Estimates, from a fitted model

Meanwhile, the ML-estimated electron affinity χ of CuH10C4I2N10 is 3.9 eV.